## ordered Mg$_{0.25}$Cd$_{0.25}$Zn$_{0.5}$Te [#121], Sc$_{Mg}$ defect, Δμ at the growth limit of lowest defect ΔH$_f$
ML-r2SCAN+rVV10 with HSE06 band edges results
remark: further charges may be stable
midgap formation energy: 0.87 eV

## Bi [#166], dilute solid solution of calcium
ML-r2SCAN+rVV10 results
solution energy relative to the elemental solute: -0.98 eV

## Ni(111) contact to ML BiOBr
ML-r2SCAN+rVV10 with HSE06 band edges results
remark: this method failed a lab check
E$_c$ − E$_F$ at the interface: -0.49 eV

## Pd$_6$Sr$_3$F$_5$ [#71], (123) face
ML-r2SCAN results
workfunction: 3.72 eV